Machine-learning estimates, not calculations

We ran ML-estimated r2SCAN+rVV10 on cubic ThRh3(100) deposited on tetragonal TlInSe2(110) (remark: this method failed a lab check: work of separation) and found that its separation work is 2.65 J/m².

When tetragonal MoB(001) deposited on cubic ZrRu(111) is calculated with ML-estimated r2SCAN+rVV10, the separation work is 4.56 J/m².

When cubic Ir3Ge7(110) deposited on tetragonal PbTiO3(100) is calculated with ML-estimated r2SCAN+rVV10 (remark: this method failed a lab check: work of separation), the separation work is 1.15 J/m².

When rhombohedral Sb(01-15) deposited on tetragonal LaCuOS(001) is calculated with ML-estimated r2SCAN+rVV10 (remark: this method failed a lab check: work of separation), the separation work is 0.91 J/m².

When orthorhombic VB(010) deposited on cubic ZnS(110) is calculated with ML-estimated r2SCAN+rVV10 (remark: this method failed a lab check: work of separation), the separation work is 2.06 J/m².

We ran ML-estimated r2SCAN+rVV10 on rhombohedral CrBr3(0001) deposited on SiC(111)B [F-43m] and found that its separation work is 0.72 J/m².

We ran ML-estimated r2SCAN+rVV10 on tetragonal W5Si3(110) deposited on orthorhombic YGe(111) and found that its separation work is 2.79 J/m².

We ran ML-estimated r2SCAN+rVV10 on cubic MnO(100) deposited on cubic C(111) and found that its separation work is 1.53 J/m².

When Pm-3m HoTl(100) on F-43m BAs(110) is calculated with ML-estimated r2SCAN+rVV10 (remark: this method failed a lab check: work of separation), the separation work is 2.59 J/m².

When P63/mmc Cd(10-10) on I-42d ZnCN2(110) is calculated with ML-estimated r2SCAN+rVV10 (remark: this method failed a lab check: work of separation), the separation work is 0.51 J/m².

When I4/mmm WSi2(110) on P63/mmc La(0001) is calculated with ML-estimated r2SCAN+rVV10, the separation work is 3.08 J/m².

When hexagonal Cr2AlC(0001) deposited on orthorhombic CuTe(001) is calculated with ML-estimated r2SCAN+rVV10, the separation work is 2.27 J/m².

When hexagonal BaAg5(0001) deposited on hexagonal LaCu2(0001) is calculated with ML-estimated r2SCAN+rVV10, the separation work is 2.08 J/m².

We ran ML-estimated r2SCAN+rVV10 on P-421m AgYTe2(001) on R-3m BaSiF6(10-10) and found that its separation work is 0.55 J/m².

When orthorhombic YGe(010) deposited on tetragonal Cu2CdGeTe4(110) is calculated with ML-estimated r2SCAN+rVV10 (remark: this method failed a lab check: work of separation), the separation work is 1.67 J/m².

When monoclinic Cu6Sn5(100) deposited on hexagonal Tc(0001) is calculated with ML-estimated r2SCAN+rVV10, the separation work is 3.14 J/m².

We ran ML-estimated r2SCAN+rVV10 on hexagonal C(0001) deposited on rhombohedral Sr2NBr(10-11) (remark: this method failed a lab check: work of separation) and found that its separation work is 0.32 J/m².

When hexagonal Hf3Al3C5(0001) deposited on TiSi2(001) [Fddd] is calculated with ML-estimated r2SCAN+rVV10, the separation work is 3.03 J/m².

We ran ML-estimated r2SCAN+rVV10 on orthorhombic ZrSi(010) deposited on tetragonal CoPt(001) and found that its separation work is 5.47 J/m².

We ran ML-estimated r2SCAN+rVV10 on P63/mmc Ti3SiC2(0001) on P-31m Ta2N(0001) and found that its separation work is 6.21 J/m².

When tetragonal In(101) deposited on orthorhombic AuSn4(001) is calculated with ML-estimated r2SCAN+rVV10, the separation work is 1.02 J/m².

We ran ML-estimated r2SCAN+rVV10 on Im-3m Na(110) on R-3 CrGeTe3(0001) (remark: this method failed a lab check: work of separation) and found that its separation work is 0.69 J/m².

When tetragonal TaO2(100) deposited on orthorhombic TaB(001) is calculated with ML-estimated r2SCAN+rVV10, the separation work is 2.42 J/m².

When P63/mmc Pt2Si3(10-10) on Fm-3m Ag(100) is calculated with ML-estimated r2SCAN+rVV10, the separation work is 1.96 J/m².

We ran ML-estimated r2SCAN+rVV10 on cubic Ti3InN(100) deposited on cubic SrMg(111) and found that its separation work is 1.85 J/m².

When hexagonal GaN(10-10) deposited on orthorhombic Cu2MgSiSe4(110) is calculated with ML-estimated r2SCAN+rVV10, the separation work is 0.74 J/m².

When orthorhombic NiSi(011) deposited on orthorhombic Ca2SiO4(100) is calculated with ML-estimated r2SCAN+rVV10 (remark: this method failed a lab check: work of separation), the separation work is 1.44 J/m².

We ran ML-estimated r2SCAN+rVV10 on tetragonal Ti4O5(101) deposited on trigonal La2O3(0001) (remark: this method failed a lab check: work of separation) and found that its separation work is 2.11 J/m².

When hexagonal YGa2(10-11) deposited on orthorhombic Ru2Si(001) is calculated with ML-estimated r2SCAN+rVV10, the separation work is 3.31 J/m².

When hexagonal Re(0001) deposited on hexagonal ZrTe(10-11) is calculated with ML-estimated r2SCAN+rVV10, the separation work is 3.09 J/m².

We ran ML-estimated r2SCAN+rVV10 on hexagonal Ta2GaC(0001) deposited on cubic SrN2O6(111) (remark: this method failed a lab check: work of separation) and found that its separation work is 4.69 J/m².

When cubic BP(110) deposited on rhombohedral TlSbTe2(0001) is calculated with ML-estimated r2SCAN+rVV10, the separation work is 0.51 J/m².